Surrogate-model predictions

Task: estimate the ML-r2SCAN+rVV10 result for MnSn3S6 [P21/m].
Answer: bulk modulus 40.5 GPa

Task: estimate the ML-r2SCAN meta-GGA result for amorphous As64Ti36 oxynitride with 21% N (remark: a learned potential made the glass).
Answer: predicted electronic gap counting tail states 2.10 eV

Q: What does ML-r2SCAN+rVV10 with HSE06 band edges give for a cubic AlSb (110)/orthorhombic YFeO$_3$ (100) stack?
A: The valence band offset of AlSb with respect to YFeO$_3$ is 2.62 eV.

Task: estimate the ML-HSE06 hybrid DFT result for LiCoBr$_2$F [P$\bar{1}$, No. 2].
Answer: optical permittivity ε$_{opt}$ 3.13